Machine-learning estimates, not calculations

## α-Al2O3, first-neighbour pair formed by Si on the Al sublattice and interstitial Cu
ML-predicted HSE06 results
binding energy (positive if they attract) (Si_Al(+1) + Cu_i(+2) → Si_Al–Cu_i(+3)): -0.68 eV

## silicon, interstitial Fe immediately neighbouring the Co interstitial
ML-predicted HSE06 results
fixed-charge binding energy for Co_i(+1) + Fe_i(+1) → Co_i–Fe_i(+2): -0.18 eV

## baddeleyite-type HfO2, nearest-neighbour pair of a single Cu interstitial and the Fe_i defect
surrogate HSE06 results
pair binding energy at total charge +4: -0.58 eV

## 4H-SiC, interstitial Mn and O at a site normally held by Si on neighbouring sites
surrogate HSE06 results
binding energy (positive if they attract) (O_Si(0) + Mn_i(0) → O_Si–Mn_i(0)): 2.56 eV

## alpha-GaN, Li on Ga's site next to Ti on Ga's site
surrogate HSE06 results
binding energy (positive if they attract) (between neutral defects): 3.07 eV

## β-Ga2O3 [C2/m], Be_Ga-O_i pair
ML-HSE06 results
binding energy (positive if they attract) (Be_Ga(0) + O_i(+1) → Be_Ga–O_i(+1)): 1.15 eV